Estimates for ideal, clean interfaces

1. Mo3Ge(110) grown on PtS(101): ML-r2SCAN+rVV10 (remark: this method failed a lab check: work of separation) W_sep 3.04 J m⁻²
2. Fm-3m Pd(100) on P-31m Ta2N(11-2-1): ML-r2SCAN+rVV10 W_sep 4.81 J m⁻²
3. Zr2N2S(0001) grown on SnO2(101): ML-r2SCAN+rVV10 W_sep 1.35 J m⁻²
4. P63/mmc AuSn(10-10) on Fm-3m Ca(100): ML-r2SCAN+rVV10 W_sep 2.22 J m⁻²
5. BaMoO3(100) grown on TbTe(100): ML-r2SCAN+rVV10 W_sep 1.45 J m⁻²
6. Pm-3m LaPd3(100) on P-6m2 WC(11-20): ML-r2SCAN+rVV10 W_sep 3.61 J m⁻²
7. RbTmS2(0001) grown on RbHoS2(0001): ML-r2SCAN+rVV10 W_sep 1.29 J m⁻²
8. Fm-3m Au(111) on Cmcm SnSe(111): ML-r2SCAN+rVV10 (remark: this method failed a lab check: work of separation) W_sep 0.98 J m⁻²
9. Pnma LaAsTe(001) on P-3m1 La2O2Se(01-11): ML-r2SCAN+rVV10 W_sep 1.02 J m⁻²
10. Pd4S(100) grown on PtGe(001): ML-r2SCAN+rVV10 W_sep 3.28 J m⁻²
11. Pt2Si(112) grown on TiAl(001): ML-r2SCAN+rVV10 W_sep 4.58 J m⁻²
12. Mo3B2(100) grown on GaSb(110): ML-r2SCAN+rVV10 (remark: this method failed a lab check: work of separation) W_sep 2.58 J m⁻²
13. Fm-3m AcH2(110) on Pnma Cr3C2(001): ML-r2SCAN+rVV10 W_sep 1.51 J m⁻²
14. W(110) coating on Ru-ended RuSi(111): ML-r2SCAN+rVV10 (remark: this method has passed no lab check, and failed one on pairs that react) W_sep 4.63 J m⁻²
15. BaF2(111) grown on RbCaF3(100): ML-r2SCAN+rVV10 W_sep 0.48 J m⁻²
16. P63/mmc NiAs(10-11) on P63/mmc Ti2GaN(0001): ML-r2SCAN+rVV10 W_sep 4.51 J m⁻²
17. Zr(0001) on Ni2Si(100) (Co2Si structure): ML-r2SCAN+rVV10 (remark: this method has passed no lab check, and failed one on pairs that react) W_sep 4.21 J m⁻²
18. Nb(110) coating on MgO(110): ML-r2SCAN+rVV10 (remark: this method failed a lab check: a work of adhesion's change between two substrates) W_sep 2.1 J m⁻²
19. P63/mmc Os(10-10) on Fd-3m Ge(100): ML-r2SCAN+rVV10 (remark: this method failed a lab check: work of separation) W_sep 3.44 J m⁻²
20. hexagonal NbN(10-10) grown on CdSnAs2(110): ML-r2SCAN+rVV10 (remark: this method failed a lab check: work of separation) W_sep 0.65 J m⁻²
21. Pm-3m YbHg(100) on Imma BaAg2(011): ML-r2SCAN+rVV10 W_sep 1.45 J m⁻²
22. Pnma NiSi(011) on I4/mcm Co2B(101): ML-r2SCAN+rVV10 W_sep 4.73 J m⁻²
23. P63/mmc Pr(0001) on R-3m RbHoSe2(10-14): ML-r2SCAN+rVV10 (remark: this method failed a lab check: work of separation) W_sep 1.17 J m⁻²
24. P4/mmm NbIr(100) on R-3m PtCoO2(0001): ML-r2SCAN+rVV10 W_sep 6.25 J m⁻²